* TiCuAl (Imma): ML-r2SCAN plasma energy 3.88 eV
* In0.375Ga0.625As/In0.125Al0.875P heterojunction, coherently strained to (001)-oriented InP: ML-HSE06 + spin-orbit coupling (remark: this method failed a lab check) valence-band edge of In0.375Ga0.625As above that of In0.125Al0.875P 0.61 eV